Estimated by a model fitted to DFT

[ML-predicted r²SCAN+rVV10] Mo2C (111) (Pbcn)/Mo3Ga (100) (Pm-3n): work of separation per unit area = 4.85 J m-2
[ML-predicted r²SCAN+rVV10] P6/mmm HfB2(0001) on P63/mcm Zr5Si3(0001): work of separation per unit area = 4.72 J m-2